Surrogate-model predictions

With surrogate r²SCAN+rVV10, we obtain for NbRu(110) [P4/mmm] deposited on ScPdSb(100) [F-43m] (remark: this method failed a lab check: work of separation) a work of separation (WoS) of 2.75 J/m2.
Calculations on Ti3AlC(100) [Pm-3m] deposited on molybdenum monocarbide (11-20) [P-6m2] with surrogate r²SCAN+rVV10 yield a work of separation (WoS) of 4.19 J/m2.
Calculations on Pm-3m Ni3Si(100) on Fm-3m LaBi(100) with surrogate r²SCAN+rVV10 yield a work of separation (WoS) of 2.48 J/m2.
Calculations on disilicon dinitride oxide (100) [Cmc21] deposited on molybdenum disulfide (0001) [P63/mmc] with surrogate r²SCAN+rVV10 yield a work of separation (WoS) of 0.31 J/m2.
Calculations on tin(110) [I41/amd] deposited on Bi4Te3(10-11) [R-3m] with surrogate r²SCAN+rVV10 (remark: this method failed a lab check: work of separation) yield a work of separation (WoS) of 0.73 J/m2.
Calculations on P21/m ZrTe3(10-1) on P4mm BaTiO3(110) with surrogate r²SCAN+rVV10 (remark: this method failed a lab check: work of separation) yield a work of separation (WoS) of 0.77 J/m2.
With surrogate r²SCAN+rVV10, we obtain for Mo3Ge(111) [Pm-3n] deposited on manganese phosphorus trisulfide (001) [C2/m] (remark: this method failed a lab check: work of separation) a work of separation (WoS) of 2 J/m2.
Calculations on strontium pyroborate (001) [P21/c] deposited on rubidium iodate (11-20) [R3m] with surrogate r²SCAN+rVV10 yield a work of separation (WoS) of 0.62 J/m2.
With surrogate r²SCAN+rVV10, we obtain for rhenium(0001) [P63/mmc] deposited on tantalum digermanide (10-11) [P6222] a work of separation (WoS) of 3.81 J/m2.
With surrogate r²SCAN+rVV10, we obtain for Mo3B2(110) [P4/mbm] deposited on cesium dichloroiodide (10-11) [R-3m] (remark: this method failed a lab check: work of separation) a work of separation (WoS) of 2.51 J/m2.
Calculations on Pd3Te2(010) [Cmcm] deposited on YbHg(100) [Pm-3m] with surrogate r²SCAN+rVV10 yield a work of separation (WoS) of 2.66 J/m2.
With surrogate r²SCAN+rVV10, we obtain for alumina(01-12) [R-3c] deposited on OsAl2(001) [I4/mmm] a work of separation (WoS) of 1.42 J/m2.
With surrogate r²SCAN+rVV10, we obtain for PtIn2(110) [Fm-3m] deposited on gallium selenide (0001) [P-6m2] (remark: this method failed a lab check: work of separation) a work of separation (WoS) of 0.39 J/m2.
With surrogate r²SCAN+rVV10, we obtain for Ba2ZnO3(001) [C2/c] deposited on sodium yttrium sulfide (10-14) [R-3m] a work of separation (WoS) of 0.79 J/m2.
Calculations on Fm-3m ThSe(100) on Pa-3 PdAs2(100) with surrogate r²SCAN+rVV10 yield a work of separation (WoS) of 2.25 J/m2.
With surrogate r²SCAN+rVV10, we obtain for sodium(100) [Im-3m] deposited on Co2FeSi(100) [Fm-3m] a work of separation (WoS) of 1.5 J/m2.
Calculations on iridium monosilicide (010) [Pnma] deposited on YMg(111) [Pm-3m] with surrogate r²SCAN+rVV10 yield a work of separation (WoS) of 3.31 J/m2.
With surrogate r²SCAN+rVV10, we obtain for thorium monotelluride (111) [Pm-3m] deposited on molybdenum(110) [Im-3m] a work of separation (WoS) of 2.81 J/m2.
With surrogate r²SCAN+rVV10, we obtain for Sr2ZnN2(001) [I4/mmm] deposited on sodium bifluoride (11-20) [R-3m] a work of separation (WoS) of 0.51 J/m2.
Calculations on gallium arsenide (100) [F-43m] deposited on lanthanum chromite (001) [Pnma] with surrogate r²SCAN+rVV10 yield a work of separation (WoS) of 1.1 J/m2.
Calculations on vanadium nitride (100) [Fm-3m] deposited on YNiSb(100) [F-43m] with surrogate r²SCAN+rVV10 (remark: this method failed a lab check: work of separation) yield a work of separation (WoS) of 1.82 J/m2.
With surrogate r²SCAN+rVV10, we obtain for yttrium pyrogermanate (001) [P43212] deposited on KLaTe2(10-14) [R-3m] a work of separation (WoS) of 0.92 J/m2.
With surrogate r²SCAN+rVV10, we obtain for an yttrium(0001) coating on rock salt-type potassium chloride (001) (remark: this method failed a lab check: a work of adhesion's change between two substrates) an interfacial cleavage energy of 0.45 J/m2.
With surrogate r²SCAN+rVV10, we obtain for zinc sulfide (10-10) [P63mc] deposited on dysprosium oxytelluride (101) [I4/mmm] a work of separation (WoS) of 0.92 J/m2.